Estimated by a model fitted to DFT

Hf₃AlN(001) (Cmcm) on Mg₂Si(110) (Fm3̄m)
functional: ML-predicted r2SCAN+rVV10
remark: this method failed a lab check: work of separation
ideal work of separation: 2.06 J/m²

OsB₂(210)/Al₃Sc(111) interface
functional: ML-predicted r2SCAN+rVV10
remark: this method has passed no lab check, and failed one on pairs that react
ideal work of separation: 2.97 J/m²

MoC(112̄0) (P6̄m2) on MoP(101̄0) (P6̄m2)
functional: ML-predicted r2SCAN+rVV10
ideal work of separation: 3.11 J/m²

CdTe(110) (F4̄3m) on CaHBr(001) (P4/nmm)
functional: ML-predicted r2SCAN+rVV10
ideal work of separation: 0.17 J/m²